Neural-network predictions for real and hypothetical materials:

Compound & Symmetry & Method & Result \\
\hline
(201) Zr2Pt2Ag surface & P4/mbm & ML-DFT (r2SCAN) & work function 3.97 eV \\
Ca2PdPtF10 & Pm & ML-DFT (r2SCAN) & formation energy -2.68 eV per atom \\